Lu2GeO5 (P21/c) | ML-r2SCAN+U | predicted E$_g$ 4.2 eV